ML estimates for possibly hypothetical materials

ML-r2SCAN+rVV10 run on HoCo(CN)6·4H2O (Cmcm) (remark: without LO-TO splitting) finished: highest phonon wavenumber at q = 0 (without LO–TO splitting) = 3701 cm^-1
ML-r2SCAN run on Cr2ScAgSe8 (I-4m2, tetragonal) (remark: without LO-TO splitting) finished: highest phonon wavenumber at q = 0 (without LO–TO splitting) = 312 cm^-1
ML-r2SCAN+rVV10 run on ZnAgBSe3 (P63/m, hexagonal) (remark: without LO-TO splitting) finished: highest phonon wavenumber at q = 0 (without LO–TO splitting) = 754 cm^-1
ML-r2SCAN+U run on MoCrSr2O6 (P-1, triclinic) (remark: without LO-TO splitting) finished: highest phonon wavenumber at q = 0 (without LO–TO splitting) = 809 cm^-1
ML-r2SCAN+rVV10 run on WSeS (R3m) (remark: without LO-TO splitting) finished: highest phonon wavenumber at q = 0 (without LO–TO splitting) = 418 cm^-1
ML-r2SCAN+U run on NiCsP3O9 (R3, rhombohedral) (remark: without LO-TO splitting) finished: highest phonon wavenumber at q = 0 (without LO–TO splitting) = 1278 cm^-1
ML-r2SCAN+rVV10 run on Cs2Tl2Te3Au3Se5 (P1, triclinic) (remark: without LO-TO splitting) finished: highest phonon wavenumber at q = 0 (without LO–TO splitting) = 232 cm^-1
ML-r2SCAN run on Li2Na2B2O5 (Cmcm, orthorhombic) (remark: without LO-TO splitting) finished: highest phonon wavenumber at q = 0 (without LO–TO splitting) = 1419 cm^-1
ML-r2SCAN+rVV10 run on AgIn6ScTe10Se (P1, triclinic) (remark: without LO-TO splitting) finished: highest phonon wavenumber at q = 0 (without LO–TO splitting) = 244 cm^-1
ML-r2SCAN run on Na7O2At3 (I4/mmm) (remark: without LO-TO splitting) finished: highest phonon wavenumber at q = 0 (without LO–TO splitting) = 378 cm^-1
ML-r2SCAN+rVV10 run on Gd10S19 (P42/n, tetragonal) (remark: without LO-TO splitting) finished: highest phonon wavenumber at q = 0 (without LO–TO splitting) = 407 cm^-1
ML-r2SCAN run on InAg2Mg (P4/mmm, tetragonal) (remark: without LO-TO splitting) finished: highest phonon wavenumber at q = 0 (without LO–TO splitting) = 206 cm^-1